Machine-learning estimates, not calculations

Formula, Theory, W_sep [J m⁻²]
orthorhombic Pt₂Ge₃(201) deposited on tetragonal Ta₂Se(001), surrogate r²SCAN+rVV10, 0.67